Rough figures, taken from calculations and perturbed at random.

Based on approximate HSE06 hybrid DFT, the (+1/0) defect level above the top of the valence band for N on O's site next to interstitial Li in beta-Ga2O3 (C2/m) is estimated at about 2.30 eV.
With exchange and correlation described by approximate r2SCAN meta-GGA, the (-3/-4) defect level above the top of the valence band for the N-vacancy pair (N(O)–V(La)) in hexagonal La2O3 (P-3m1) is about 2.60 eV.
We consider the La-N pair (La(Zr)–N(O)) in zircon (ZrSiO4), for which the approximate HSE06 hybrid DFT (+1/0) defect level above the top of the valence band is about 1.46 eV.
Next is C on Al's site next to Zn on Al's site in α-Al2O3 (R-3c) (remark: C_Al–Zn_Al(-3) has rearranged away from the named sites; the host may rearrange around C_Al–Zn_Al(-3)), where approximate HSE06 hybrid DFT puts the (-2/-3) defect level above the top of the valence band at about 5.93 eV.
Approximate PBE0 puts the (+4/+2) defect level above the top of the valence band for the Al-N pair (Al(Mg)–N(O)) in MgO (Fm-3m) (remark: Al_Mg–N_O(+4) may not be converged) at about 0.4 eV.
In approximate PBE0, the (+1/0) defect level above the top of the valence band associated with the La-Ta pair (La(Hf)–Ta(Hf)) in HfO2 (Pca21) is 1.0 eV.
What does approximate PBE0 give for the (-1/-2) defect level above the top of the valence band of P on Si's site next to a vacancy of Si in beta-Si3N4 (P63/m) (remark: the host may rearrange around P_Si–v_Si(-1); the host may rearrange around P_Si–v_Si(-2); P_Si–v_Si can rearrange into a lower defect)? about 2.79 eV.
Within the approximate r2SCAN meta-GGA approximation, the (+1/0) defect level above the top of the valence band for the Be-vacancy pair (Be(B)–V(N)) in BN (F-43m) takes the value about 1.07 eV.
For the (+1/-1) defect level above the top of the valence band for the H-O pair (H(i)–O(i)) in corundum (Al2O3), the approximate HSE06 hybrid DFT value is about 3.5 eV.
[approximate r2SCAN meta-GGA] The (0/-1) defect level above the top of the valence band for the N-Sr pair (N(O)–Sr(Zr)) in baddeleyite (ZrO2) (remark: N_O–Sr_Zr(0) has rearranged away from the named sites; the host may rearrange around N_O–Sr_Zr(0)) is 2.0 eV.
For the C-H pair (C(Al)–H(i)) in α-Al2O3 (remark: C_Al–H_i(-2) has rearranged away from the named sites), approximate r2SCAN meta-GGA gives the (0/-2) defect level above the top of the valence band as 4.9 eV.
When the N-Sr pair (N(O)–Sr(Zr)) in baddeleyite (ZrO2) is treated with approximate r2SCAN meta-GGA, the (+3/+2) defect level above the top of the valence band is 0.42 eV.
Entry for the Sc-Sc pair (Sc(Al)–Sc(Al)) in wurtzite AlN: approximate r2SCAN meta-GGA (0/-1) defect level above the top of the valence band = 4.5 eV.
In the case of the Si-H pair (Si(Y)–H(i)) in cubic Y2O3 (Ia-3) (remark: Si_Y–H_i(-2) has rearranged away from the named sites), the (0/-2) defect level above the top of the valence band from approximate r2SCAN meta-GGA is about 4.15 eV.
Evaluating the (+1/0) defect level above the top of the valence band for the Al-Nb pair (Al(Hf)–Nb(Hf)) in m-HfO2 with approximate r2SCAN meta-GGA gives -0.32 eV.
Density functional theory with approximate PBE0 puts the (0/-2) defect level above the top of the valence band for the La-Y pair (La(Zr)–Y(Zr)) in monoclinic ZrO2 at about 1.4 eV.
